Q: What does ML-r²SCAN with HSE06 band edges give for a molybdenum substitutional on vanadium in monoclinic K3VO3S (P2_1/m) (remark: further charges may be stable)?
A: The (0/+1) defect level above the top of the valence band is 3.0 eV.